Estimates, from a fitted model

Columns: ML-estimated bulk modulus [GPa]; ML-estimated melting temperature T_m [kelvins]; ML-estimated modulus of elasticity [GPa]; ML-estimated volume per atom [Å³/atom]
Mn0.31Fe0.69O: 140 1700 132 10.50
NaLaO2: 78 2000 111 15.98
RbAs3O8: 60 1100 93 13.71
Ca2TiReO6: 170 2100 213 11.46
Li3AlAs2: 44 1400 87 17.77
Tl2CO3: 26 750 25.7 17.88
Cu0.85Ag0.15F2: 66 880 66 12.01
H0.86Ti0.14Zn2: 76 820 99 12.24
Sr2BaCu2(BiO4)2: 74 1500 116 15.07
Mg2.97Y0.03Co1.5Bi0.5 (P-3m1): 64 1000 88 18.49
PdAs: 120 990 97 16.76
ZnH8Cl2O12: 24 420 31.7 9.80
YSn2H11: 17 440 34.0 12.37
Ba0.92Ni4Sb2.8Ge9.2 (Im-3): 100 1100 127 18.74
TmMg2 (Fd-3m): 48 1200 64 25.3
NdRuO4: 150 1700 176 12.57
O3H (Pmmn): 9 230 19.1 10.95
PdN2: 130 1100 191 10.27
TeBr3: 11 440 16.0 34.2